Rough figures, taken from calculations and perturbed at random.

What does approximate HSE06 + spin-orbit coupling give for the change in electron Schottky barrier height of the boron dopant replacing silicon at site 1 of atomic plane 3 (coordinated by 4 Si) at the interface between silicon and amorphous Ti0.33Si0.67, sample 4? about 0.8 eV.
Approximate HSE06 (VASP, unrelaxed) | gallium incorporated in the film on the silicon site surrounded by 7 titanium and 1 silicon atoms (site 5) in sample 9 of silicon contacted with amorphous Ti0.50Si0.50 | change in electron Schottky barrier height | 0.12 eV
The change in electron Schottky barrier height that approximate HSE06 + spin-orbit coupling assigns to sample 1 of the a-Ti0.33(Si,Ge)0.67/Si0.5Ge0.5 contact stack with P-for-Ge substitution in the amorphous layer (site 7, local environment: 4 Ti, 2 Ge) is -0.26 eV.
This section concerns As for Si in plane 1 (site 1, with 1 Co and 3 Si as neighbours) at a contact of amorphous Co0.50Si0.50 on Si, sample 2, whose change in electron Schottky barrier height in approximate r2SCAN (VASP, relaxed, force limit: 0.01) is -0.2 eV.
Note that the approximate r2SCAN (VASP, relaxed, k points: 3) change in electron Schottky barrier height for wide sample 9 of the a-Ti0.50(Si,Ge)0.50/Si0.5Ge0.5 interface with the Ge atom at film site 5 replaced by B (coordination shell of 2 Ti, 2 Ge and 2 Si) is -0.06 eV.
With approximate r2SCAN (VASP, unrelaxed), the change in electron Schottky barrier height for the Si-site P impurity in the amorphous overlayer of Ti0.50(Si,Ge)0.50/Si0.5Ge0.5 contact sample #17 (site #3, neighbors Ti ×3, Ge ×1, Si ×2) is -0.01 eV.
What does approximate HSE06 + spin-orbit coupling give for the change in electron Schottky barrier height of sulfur incorporated in the film on the germanium site surrounded by 2 nickel and 3 germanium atoms (site 2) in sample 3 of germanium contacted with amorphous Ni0.50Ge0.50? about -0.3 eV.
In approximate r2SCAN (VASP, relaxed, k points: 6), the change in electron Schottky barrier height associated with B-doped a-Ti0.33(Si,Ge)0.67/Si0.5Ge0.5 contact sample 4 (dopant on Si site 1, plane 5, coordination: 1 Ge + 3 Si) is 1.0 eV.
Checked the approximate r2SCAN (VASP, relaxed) change in electron Schottky barrier height for substitutional S on Si site 5 (6 Ti and 2 Si neighbours) in plane 1 of the a-Ti0.50Si0.50/Si contact (wide sample 8) and got about -0.1 eV.
